Machine-learning estimates, not calculations

Task: estimate the estimated r²SCAN+rVV10 result for AgIn5Se8(001)/SrS(100).
Answer: interface separation energy 0.5 J/m^2

Q: What does estimated r²SCAN+rVV10 give for tetragonal MoO2(101)/Co2MnSi(110)?
A: The interface separation energy is 2.1 J/m^2.